These calculated values have been blurred a little, so none is exact

| Compound | Symmetry | Case | Theory | Remark | Result |
|---|---|---|---|---|---|
| monoclinic HfO2 | P21/c | substitutional Sr on the Hf site paired with a vacancy on the O sublattice at nearest-neighbour distance | approximate HSE06 | the host may rearrange around Sr_Hf(0) | charge-neutral pair binding energy 7.51 eV |
| wurtzite GaN | - | In_Ga-P_N pair | approximate HSE06 | - | E_B (neutral) -0.06 eV |
| β-Ga2O3 | - | nearest-neighbour configuration of Zn occupying one Ga site and Li at a site normally held by Ga | approximate HSE06 | - | binding energy (positive if they attract) (Li_Ga(0) + Zn_Ga(-1) → Li_Ga–Zn_Ga(-1)) 0.14 eV |
| HfZrO4 | Pc | La substituting for Hf paired with Ta on the Hf site, an ordered alloy | approximate HSE06 | some electrons of La_Hf–Ta_Hf(-3) may be the host's own | fixed-charge binding energy for La_Hf(-1) + Ta_Hf(-2) → La_Hf–Ta_Hf(-3) 0.55 eV |
| bixbyite In2O3 | Ia-3 | Mo on In's site next to N on O's site | approximate HSE06 | - | binding energy at E_F = the conduction band's bottom 1.23 eV |
| wurtzite AlN | - | Be_Al-C_N pair | approximate HSE06 | - | Fermi-level-dependent binding energy at the conduction band's bottom -0.92 eV |
| α-Al2O3 | - | Ca_Al-V_O complex | approximate HSE06 | - | binding energy (positive if they attract) (Ca_Al(-1) + v_O(+1) → Ca_Al–v_O(0)) 1.66 eV |
| bixbyite Y2O3 | - | complex of Si on the Y site and an Y vacancy | approximate HSE06 | the host may rearrange around Si_Y–v_Y(+1) | binding energy (positive if they attract) (Si_Y(+1) + v_Y(0) → Si_Y–v_Y(+1)) 1.34 eV |
| crystalline InGaZnO4, with Ga and Zn ordered in rows | - | 1NN complex of an empty In lattice site with one W atom in place of a host In atom | approximate HSE06 | W_In(+3) may not be converged | binding energy (positive if they attract) (W_In(+3) + v_In(-2) → W_In–v_In(+1)) 2.88 eV |
| 4H-SiC | P63mc | C_Si-H_i pair | approximate HSE06 | - | pair binding energy for a Fermi level at the conduction band's bottom 0.75 eV |
| antiferrodistortive SrTiO3 | - | La occupying one Sr site paired with a vacancy left by a missing Ti atom at nearest-neighbour distance | approximate HSE06 | sensitive to the host's soft mode; the perfect host can distort, which the reference lacks; La_Sr–v_Ti can rearrange into a lower defect; v_Ti can rearrange into a lower defect | binding energy (positive if they attract) (Fermi level at mid-gap) 0.06 eV |
| β-Si3N4 | - | nearest-neighbor pair of Mg on the Si site and Mg in place of one Si atom | approximate HSE06 | the host may rearrange around Mg_Si–Mg_Si(0) | binding energy (positive if they attract) (between neutral defects) 1.85 eV |